# Properties predicted by machine learning

## Ga(010) deposited on TiSi2(010) (C54 structure)
ML-r2SCAN+rVV10 results
remark: this method failed a lab check
work of separation: 2.12 J/m²

## Bi2Si2O7 (space group P21/c, monoclinic)
ML-DFT-r2SCAN results
average lattice thermal conductivity κ_L at 300 K without isotope scattering (Boltzmann transport equation, r2SCAN): 1.31 W/(m K)

## barium orthotitanate (space group I4/mmm, tetragonal)
ML-r2SCAN0 results
static k value: 46.7

## HfNiSn (space group F-43m), Cr on Sn's site
ML-r2SCAN with HSE06 band edges results
remark: further charges may be stable
donor level (+/0) above E_v: 0.08 eV

## SrEuMgAs2 (space group Cmc21, orthorhombic)
ML-DFT-HSE06 results
predicted band gap: 0.85 eV

## Ba3P2Se8 (space group P21/c, monoclinic), substitutional As impurity at the Se site (As(Se))
ML-DD-RSH-CAM results
remark: further charges may be stable
acceptor level (0/-) above E_v: 1.38 eV

## Pd(001) on Al-ended LiAlO2(101) (γ-LiAlO2 structure)
ML-r2SCAN+rVV10 with HSE06 band edges results
Schottky barrier height for electrons: 3.73 eV

## non-crystalline SnSiAsTe (atomic ratio Sn:Si:As:Te = 22:34:32:12)
ML-DFT-r2SCAN results
remark: a learned potential made the glass
ε(0): 24.5

## Rb4Li6Mg3P2O13(11-20) slab (space group P-3m1, trigonal)
ML-r2SCAN+rVV10 results
ionization potential (IP): 3.73 eV

## Rh3PdGe2 (space group Pmc21, orthorhombic)
ML-DFT-r2SCAN results
bulk modulus: 203 GPa

## Tl2Ta3NbO11 (space group C2/c, monoclinic), Nb and Tl on each other's sites, charge: 0
ML-DFT-r2SCAN results
total energy change on exchanging the positions of two nearby atoms: 3.84 eV

## cubic Sr3SnO(100)/trigonal CaSb2O6(10-12) contact, coincidence cell 3
ML-r2SCAN+rVV10 with HSE06 band edges results
remark: this method failed a lab check
Schottky barrier height for electrons: 0.27 eV

## non-crystalline SiAs (atomic ratio Si:As = 45:55)
an ML model of a learned potential results
mass density ρ_m: 3.88 g/cc

## NH4FrI2 (space group I41/amd)
ML-r2SCAN+rVV10 results
average electron effective mass: 0.31 m0

## Cr15Ta16TeO88 (space group R3m)
ML-DFT-HSE06 results
predicted band gap: 3.26 eV

## C4H12Cu2F4N2O4 (space group C2/c, monoclinic)
ML-r2SCAN+rVV10 results
effective mass of holes: 9.8 m0

## Sc2Zr2O7(100) slab (space group C2/m, monoclinic)
ML-r2SCAN+U+rVV10 results
ionization potential (IP): 6.90 eV

## BaLa2ZnSe5 (space group I4/mcm, tetragonal)
ML-DFT-r2SCAN results
effective mass of holes: 0.68 m0

## Ba2Cu3O5 (space group Cmmm), Ba migration by the interstitial mechanism, charge: 2, path: the easiest
ML-HSE06 on a learned potential's paths results
E_m: 1.58 eV

## V2Cu4B2C5 (space group P-6m2), (10-10) surface
ML-DFT-r2SCAN results
γ_surf: 1.79 J/m²

## AuPd2PuO8 (space group C2/m, monoclinic)
ML-DFT-r2SCAN results
E_f: -1.04 eV per atom

## MgCa3Ge4Te8 (space group R3m), (11-20) surface
ML-r2SCAN+rVV10 results
γ_surf: 0.53 J/m²

## monolayer WSe2 in contact with NiSi2(110)
ML-r2SCAN+rVV10 results
unrelaxed work of adhesion: 0.37 J/m²

## Ba on AlN(10-10)
ML-DFT-r2SCAN results
interface energy E_int: 1.61 J/m²